Estimated by a model fitted to DFT

## α-Al2O3 in R-3c, vacancy of O next to interstitial Al
surrogate HSE06 results
binding energy (positive if they attract) (v_O(-1) + Al_i(-1) → v_O–Al_i(-2)): 4.04 eV

## c-Si, Au–Co complex (Au_Si–Co_i)
estimated HSE06 results
remark: shallow levels aren't counted
transition level above valence band (+1/0): 0.3 eV

## monoclinic HfO2 in P21/c, Fe on Hf's site next to S on O's site
estimated HSE06 results
binding energy (positive if they attract) (Fe_Hf(-1) + S_O(+2) → Fe_Hf–S_O(+1)): 1.58 eV